Compound  Theory  Remark  Band offset VBM(first layer) − VBM(second layer) [eV]
In0.125Al0.875As0.25Sb0.75/In0.75Al0.25As on InAs0.6875P0.3125(001)  ML-HSE06 + SOC  this method failed a lab check  0.32
junction between In0.9375Al0.0625As0.875P0.125 and MgSe, (001) orientation, at the in-plane lattice constant of Zn0.625Cd0.375Se  ML-HSE06 + SOC  this method failed a lab check  1.90